Learned estimates of DFT results for real and hypothetical materials (not simulated directly):

compound & symmetry & method & result \\
\hline
O₆Rb₂SeSn & Pnma, #62 & ML-DFT (r2SCAN) & hole effective mass m_h* 7.3 mₑ \\
Zn4Ga5Al3O16 & P-1 & ML-DFT (r2SCAN) & hole effective mass m_h* 4.0 mₑ \\
C₁₇H₂₆Sr₂O₉ & P1, #1 & ML-r2SCAN+rVV10 & hole effective mass m_h* 11.8 mₑ \\
Se12H30I8O6Pt & P-1 & ML-r2SCAN+rVV10 & hole effective mass m_h* 2.52 mₑ \\
AlCuS₅Sb₂ & Cmc2₁, #36 & ML-r2SCAN+rVV10 & hole effective mass m_h* 1.06 mₑ \\
CsNdBeTe3 & Cmcm & ML-r2SCAN+rVV10 & hole effective mass m_h* 0.51 mₑ \\
As₃Ba₂Bi₃Ca₆Sr & P4mm, #99 & ML-r2SCAN+rVV10 & hole effective mass m_h* 0.59 mₑ \\
magnesium dihydride & P4₂/mnm, #136 & ML-DFT (r2SCAN) & hole effective mass m_h* 1.10 mₑ \\
KNbO₅Sr₂ & Immm, #71 & ML-DFT (r2SCAN) & hole effective mass m_h* 3.9 mₑ \\
Hf₃O₂₄Sb₄Sr₈ & I4/mmm, #139 & ML-DFT (r2SCAN) & hole effective mass m_h* 2.55 mₑ \\
Pa3Tl2PtSe7 & P3 & ML-r2SCAN+rVV10 & hole effective mass m_h* 7.6 mₑ \\
AgP₁₅ & P-1, #2 & ML-r2SCAN+rVV10 & hole effective mass m_h* 1.20 mₑ \\
Sr15Mn2ZnO18 & P1 & ML-DFT (r2SCAN) & hole effective mass m_h* 21.2 mₑ \\
C₂F₁₂Si₅ & P-43m, #215 & ML-DFT (r2SCAN) & hole effective mass m_h* 18.1 mₑ \\
In₂S₈Sr₅ & Cmce, #64 & ML-r2SCAN+rVV10 & hole effective mass m_h* 1.86 mₑ \\
Mo₂Nd₂O₁₃Te₂ & P-1, #2 & ML-DFT (r2SCAN) & hole effective mass m_h* 5.1 mₑ \\
TlInUCl6 & P-31c & ML-r2SCAN+U & hole effective mass m_h* 3.3 mₑ \\
Ca₂MoO₆Sc & C2/m, #12 & ML-r2SCAN+U & hole effective mass m_h* 6.2 mₑ \\
LaBe2B3O8 & Cc & ML-r2SCAN+rVV10 & hole effective mass m_h* 4.8 mₑ \\
C₁₀H₁₁Br₂CuAsO₅S & P-1, #2 & ML-r2SCAN+rVV10 & hole effective mass m_h* 11.1 mₑ \\
AsGaO₃ & R-3, #148 & ML-r2SCAN+rVV10, without spin-orbit coupling, averaged at 300 K, over all directions & average hole effective mass 1.60 mₑ \\
Fe₂HfLa₂O₁₀Zr & R-3m, #166 & ML-DFT (r2SCAN) & hole effective mass m_h* 2.06 mₑ \\
AgO₅PaTa & C2/c, #15 & ML-DFT (r2SCAN) & hole effective mass m_h* 17.6 mₑ \\
SrZr4(PO4)6 & R-3 & ML-DFT (r2SCAN) & hole effective mass m_h* 17.0 mₑ \\